Values estimated by a neural network for possibly hypothetical materials (not calculations):

When the (100) surface of La5Ir2O12 [C2/m] (from the bulk band edges) is calculated with ML-DFT-r2SCAN, the ionization potential is 2.3 eV.
We ran ML-r²SCAN with HSE06 band edges on a Pb(i) center in Rb6La2Si2H18Pb3O24 [R-3] (remark: further charges may be stable) and found that its transition level above valence band (+1/0) is 3.0 eV.
When Hf94H6 glass (2.280 g/cm3) is calculated with ML-r²SCAN+rVV10 (remark: a learned potential made the glass), the Young's modulus is 89 GPa.
We ran ML-r²SCAN+rVV10 on Al3Sc(111) on V-ended V2AlC(0001) (remark: this method failed a lab check) and found that its work of separation is 4.0 J/m².
When Ca4IrSb [C2/c] is calculated with ML-DFT-r2SCAN, the plasma frequency is 1.9 eV.
We ran ML-DFT-r2SCAN on Si0.51Y0.41Ti0.08O1.539N0.171 glass (remark: a learned potential made the glass) and found that its formation energy is -3.1 eV/atom.
When the (001) facet of SrAl2V2ZnAu10 [Pmma] is calculated with ML-DFT-r2SCAN, the surface energy is 0.9 J/m2.
When GaAs(111)B (F-43m) covered by BaAgSb(0001) (P6_3/mmc) is calculated with ML-r²SCAN+rVV10 (remark: this method failed a lab check), the work of separation is 1.2 J/m².
We ran an ML model of a dielectric-dependent hybrid + SOC on the β-Al0.5In0.5GaO3/β-AlIn0.5Ga0.5O3 interface, strained to β-AlIn0.25Ga0.75O3 (−201) (remark: this method failed a lab check) and found that its hole barrier from the first layer into the second is 0.2 eV.
We ran ML-DFT-r2SCAN on ErLu2O4Br [P4/mmm] and found that its hole mass is 1.4 m_e.
When the (010) facet of ZnNiMnO4 [Imma] (from the bulk band edges) is calculated with ML-DFT-HSE06, the ionization potential is 6.6 eV.
When BiSb3S6 [R3m] is calculated with ML-HSE06 with spin-orbit coupling where it matters, the electron effective mass is 0.27 m_e.
We ran ML-DFT-HSE06 on La17At17BrN2 [P-1] and found that its estimated band gap is 0.0 eV.
We ran ML-r²SCAN+rVV10 on Ag(111) on NbB(111) (remark: this method failed a lab check) and found that its work of separation is 2.5 J/m².
We ran an ML model of a dielectric-dependent hybrid + SOC on SrZr0.75Sn0.25O3/CaTiO3 on LaInO3(001) (remark: this method failed a lab check) and found that its electron barrier from the first layer into the second is -2.0 eV.
When Ba3B [Cmmm] is calculated with ML-DFT-r2SCAN, the formation energy is 0.0 eV/atom.
When the (101) facet of V3NiP3 [Pnma] is calculated with an ML model of the study of adsorption in HSE06 (starting from r²SCAN's structures), the adsorption energy of H by HSE06 is -0.9 eV.
We ran ML-r²SCAN with HSE06's shift on amorphous Y72La18Co10 oxide (remark: a learned potential made the glass; this method failed a lab check) and found that its estimated Tauc gap is 4.3 eV.
When AgMg(110) on B-ended ReB2(0001) is calculated with ML-r²SCAN+rVV10 (remark: this method failed a lab check), the work of separation is 2.0 J/m².
When the Cu(100)/1L PtS2 junction is calculated with ML-r²SCAN+rVV10, the unrelaxed work of separation is 1.4 J/m².
When Na(110) on diamond-structured C(110) is calculated with ML-r²SCAN+rVV10 (remark: this method failed a lab check), the work of separation is 1.8 J/m².
When Tl2SrTiS4 [I-42m] is calculated with ML-r²SCAN+rVV10, the formation energy is -1.4 eV/atom.
When Cu2Ga2Se5 [P2_1/c] is calculated with ML-r²SCAN+rVV10, the electron effective mass is 0.7 m_e.
When the (0001) facet of Si(SeO3)2 [P-3] is calculated with ML-r²SCAN+rVV10, the ionization potential is 6.3 eV.